Estimates for ideal, clean interfaces

formula & method & remark & interfacial work of separation [J m-2] \\
\hline
Fm$\bar{3}$m barium oxide (100) with a P6$_3$/mmc copper scandium oxide (11$\bar{2}$0) overlayer & ML-estimated r²SCAN+rVV10 & - & 1.5 \\
Pm-3n Mo3Ge(110) on R32 Ni3Se2(10-11) & ML-estimated r²SCAN+rVV10 & - & 3.05 \\
R-3m RbSmS2(10-11) on R-3m AgScO2(01-12) & ML-estimated r²SCAN+rVV10 & - & 0.63 \\
Fm$\bar{3}$m lithium telluride (110) with a Cmcm thallium iodide (001) overlayer & ML-estimated r²SCAN+rVV10 & - & 0.56 \\
I$\bar{4}$2d silver indium telluride (001) with an I$\bar{4}$ trinickel phosphide (110) overlayer & ML-estimated r²SCAN+rVV10 & this method failed a lab check: work of separation & 1.37 \\
P6$_3$mc indium nitride (11$\bar{2}$0) with an I$\bar{4}$ zinc aluminum telluride (100) overlayer & ML-estimated r²SCAN+rVV10 & - & 0.53 \\
Pa$\bar{3}$ platinum diphosphide (100) with a Fm$\bar{3}$m sodium bromide (100) overlayer & ML-estimated r²SCAN+rVV10 & - & 0.37 \\
Cmcm LaRh(010) on C2/m ZnV2O6(201) & ML-estimated r²SCAN+rVV10 & this method failed a lab check: work of separation & 2.2 \\
Pna2$_1$ zinc germanium nitride (100) with a Fm$\bar{3}$m iridium(111) overlayer & ML-estimated r²SCAN+rVV10 & this method failed a lab check: work of separation & 2.76 \\
P4/nmm bismuth oxychloride (001) with a Fm$\bar{3}$m actinium(100) overlayer & ML-estimated r²SCAN+rVV10 & this method failed a lab check: work of separation & 0.9 \\
P6$_3$/mmc magnesium(10$\bar{1}$0) with a P6$_3$/mmc vanadium phosphide (10$\bar{1}$0) overlayer & ML-estimated r²SCAN+rVV10 & - & 1.67 \\
Cmcm hafnium pentatelluride (010) with a P4/mmm CuAu(110) overlayer & ML-estimated r²SCAN+rVV10 & - & 0.8 \\
Fm-3m ZrN(100) on R-3m NaScO2(10-14) & ML-estimated r²SCAN+rVV10 & this method failed a lab check: work of separation & 2.44 \\
Im$\bar{3}$m vanadium(100) with a Pbcn dimolybdenum carbide (101) overlayer & ML-estimated r²SCAN+rVV10 & - & 5.94 \\
Fm$\bar{3}$m titanium carbide (100) with a P6/mmm YGa$_2$(11$\bar{2}$0) overlayer & ML-estimated r²SCAN+rVV10 & - & 2.15 \\
I4/mmm Ca$_4$As$_2$O(001) with a P4/mmm TiAlN$_2$(110) [rock salt (100)] overlayer & ML-estimated r²SCAN+rVV10 & this method failed a lab check: work of separation & 0.82 \\
R$\bar{3}$c aluminum fluoride (0001) with a Pm$\bar{3}$m HoTl(111) overlayer & ML-estimated r²SCAN+rVV10 & this method failed a lab check: work of separation & 1.6 \\
Immm K$_2$PtS$_2$(011) with a P2$_1$/m tantalum triselenide (10$\bar{1}$) overlayer & ML-estimated r²SCAN+rVV10 & this method failed a lab check: work of separation & 0.4 \\
Fm$\bar{3}$m rhodium(110) with a Fm$\bar{3}$m scandium antimonide (100) overlayer & ML-estimated r²SCAN+rVV10 & - & 3.12 \\